Predictions of a model fitted to DFT for real and hypothetical materials:

With ML-r2SCAN, we obtain for the (001) surface of Cr3C2P (space group I-42m) a work function of 5.19 eV.